Learned estimates of DFT results for materials that may not exist

Calculations on PtWSe4 [P42/mcm] with ML-r2SCAN and r2SCAN+rVV10 yield a maximum polar-mode LO frequency ωLO of 292 1/cm.

Calculations on Rh2WP [I4/mmm] with ML-r2SCAN meta-GGA yield a Debye temperature TD of 371 K.

With ML-r2SCAN meta-GGA, we obtain for Y2MgZr2Cu7Sn [#139] a L* value of 74.2.

With ML-r2SCAN+rVV10, we obtain for Cd(0001) on delafossite-structured CuAlO2(01−12) (remark: this method failed a lab check) an adhesion work (no more than twice the surface energy of the metal) of 0.66 J m-2.